Estimated by a model fitted to DFT

zircon (ZrSiO4), complex of Be at a Si site and substitutional Ti on the Zr sublattice | ML-estimated HSE06 | complex binding energy, Be_Si(0) + Ti_Zr(0) → Be_Si–Ti_Zr(0): 0.39 eV
α-Al2O3, Be substituting for Al paired with a Li_Al substitution | surrogate HSE06 | binding energy (attraction positive) for Be_Al(-1) + Li_Al(-1) → Be_Al–Li_Al(-2): 0.16 eV
monoclinic HfO2, interstitial Cr next to interstitial N | ML-estimated HSE06 | binding energy (positive if they attract) (Fermi level at the host's own trapped hole's level): -2.15 eV
4H-SiC, As_Si substitution next to Mg replacing a Si atom | ML-HSE06 | equilibrium binding energy at the conduction band's bottom: 0.9 eV
wurtzite AlN in P63mc, complex of a germanium atom occupying an aluminum site and lutetium on the aluminum site | surrogate HSE06 | binding energy of the pair in charge state -1: 0.43 eV
crystalline InGaZnO4, with Ga and Zn ordered in rows, Hf replacing a Zn atom paired with a F_i interstitial | ML-estimated HSE06 | binding energy associated with Hf_Zn(+2) + F_i(0) → Hf_Zn–F_i(+2): 0.38 eV
zinc-blende SiGe, complex formed by a C interstitial defect and a vanadium atom occupying a Ge lattice site, ordered alloy | ML-predicted HSE06 | Eb for (vanadium_Ge-C_i)⁺ formed from vanadium_Ge⁺ + C_i⁰ (isolated defects minus complex): 0.88 eV
monoclinic ZrO2, Ta occupying one Zr site with one Ni atom in an interstitial position as its nearest neighbour | ML-estimated HSE06 | neutral binding energy: 0.34 eV
α-quartz SiO2, Si atom occupying an O site beside a Mg_Si substitution | ML-estimated HSE06 | reaction energy gain for Mg_Si(0) + Si_O(+2) → Mg_Si–Si_O(+2): 8.5 eV
2H-WS2 in P63/mmc, nearest-neighbor pair of a Cl_i interstitial and hafnium replacing a tungsten atom | surrogate HSE06 | charge-conserving binding energy for Hf_W(-2) + Cl_i(+1) → Hf_W–Cl_i(-1): 1.64 eV
hexagonal La2O3 in P-3m1, Si on La's site next to interstitial C | estimated HSE06 | binding energy for Si_La(+1) + C_i(+4) → Si_La–C_i(+5): 1.04 eV
rhombohedral LaAlO3 in R-3c, As on the La sublattice next to an empty La lattice site | ML-predicted HSE06 | fixed-charge binding energy (q = -5): -0.5 eV